| compound | symmetry | case | theory | remark | result |
|---|---|---|---|---|---|
| Ta2Zn2Mg2O9 | P-3c1 | for T = 300 K | ML-r2SCAN+U | - | isotopically pure κph 4.3 W/m·K |
| germanium (Ge) | I41/amd | dilute limit of Co doping | ML-r²SCAN | - | solution enthalpy referenced to the pure solute element 0.81 eV |
| Zr3Mo2P2 | Cmmm | - | ML-GGA-PBEsol | - | modulus of rigidity 83 GPa |
| TiC (100) [Fm-3m] on RbYS2 (0001) [R-3m] | - | - | ML-r2SCAN+rVV10 | this method failed a lab check | ideal work of separation 0.28 J m-2 |
| Ru4CuMn3Ti4Mg6 | P4/mmm | (112) facet | ML-r²SCAN | - | work function Φ 3.99 eV |
| SiO2–Al2O3–Ta2O5–Y2O3 glass (54 mol% SiO2, 22.6 mol% Al2O3, 14.6 mol% Ta2O5, 8.8 mol% Y2O3) | - | - | ML-HSE | a learned potential made the glass | estimated band gap (tail states included) 5.19 eV |
| Ta2O5–SrO–SiO2 glass (28.2 mol% Ta2O5, 50 mol% SrO, 21.8 mol% SiO2) | - | - | ML-HSE | a learned potential made the glass | estimated band gap (tail states included) 5.05 eV |
| ScCaSb | I4/mmm | (001) facet | an ML model of the study of adsorption in HSE06+D4 (starting from r2SCAN's structures) | - | ΔE_ads(CH3) at the HSE06-D4 level 0.56 eV |